Estimates, from a fitted model

Columns: ML-estimated volume per atom [Å³]; ML-estimated formation energy [eV per atom]; ML-estimated Debye temperature [K]; ML-estimated thermal expansion coefficient [ppm/K]; ML-estimated modulus of elasticity [GPa]
Ca3TaAs3O: 24, -1.5, 258, 15, 70
Na2Cd3CSeO8: 13.2, -1.5, 314, 19, 64
AsH6S5Br: 16.9, -0.17, 200, 28, 14.7
NaGaAs4O12: 13.2, -1.6, 390, 11, 76
F8PtSe2N2O3: 15.3, -1.0, 166, 27, 18.8
InCuAsO5: 12.6, -1.5, 398, 6.7, 117
NbCu2P2S8: 21, -0.56, 246, 13, 41.2
GeH11C5NO: 9.8, -0.23, 243, 29, 10.2